These calculated values have been blurred a little, so none is exact.

Here the transition level below conduction band (+7/+5) for C on O's site next to N on O's site in HfZrO4 (Pc, an ordered alloy) (remark: the host may rearrange around C_O–N_O(+7); C_O–N_O(+7) may not be converged; C_O–N_O(+5) may not be converged; a level of C_O–N_O may be missing) is given by approximate HSE06 hybrid DFT as about 4.74 eV.
For an In vacancy neighboring a Si-for-Ga substitution (VIn–SiGa) in CuAu-I ordered InGaAs2 (an ordered alloy) (remark: Si_Ga–v_In(-1) can rearrange into a lower defect; Si_Ga–v_In can rearrange into a lower defect), we find the approximate HSE06 hybrid DFT transition level below conduction band (0/-1) to be about 0.59 eV.
According to approximate HSE06 hybrid DFT, the transition level below conduction band (-2/-3) for W on Hf's site next to a vacancy of O in monoclinic HfO2 (P21/c) (remark: some electrons of W_Hf–v_O(-3) may be the host's own) equals about 0.41 eV.
What does approximate HSE06 hybrid DFT give for the transition level below conduction band (+1/0) of a C vacancy neighboring an Al-for-Si substitution (VC–AlSi) in β-SiC? about 0.57 eV.
The approximate HSE06 hybrid DFT number for the transition level below conduction band (+1/0) of Al on Hf's site in HfO2 (Pca21) (remark: the host may rearrange around Al_Hf(+1)) is 5.80 eV.
The value we adopt for the approximate HSE06 hybrid DFT transition level below conduction band (+1/0) of a Si-for-B substitution neighboring a Si-for-B substitution (SiB–SiB) in zinc blende BAs is about -0.25 eV.
The approximate HSE06 hybrid DFT number for the transition level below conduction band (+2/0) of a P vacancy neighboring an O-for-P substitution (VP–OP) in GaP (remark: the host may rearrange around O_P–v_P(+2); the host may rearrange around O_P–v_P(0); O_P–v_P can rearrange into a lower defect) is 2.08 eV.
In the case of substitutional In neighboring substitutional Au (InSi–AuSi) in Si (remark: at or just beyond a band edge in HSE06), the transition level below conduction band (+2/+1) from approximate HSE06 hybrid DFT is about 0.96 eV.
Note that the approximate HSE06 hybrid DFT transition level below conduction band (+1/-1) for a Zr-for-Sc substitution (ZrSc) in cubic Sc2O3 is 0.4 eV.
The transition level below conduction band (+2/+1) that approximate HSE06 hybrid DFT assigns to a Ti-for-Mg substitution neighboring a Sc-for-Mg substitution (TiMg–ScMg) in MgO is about 2.22 eV.
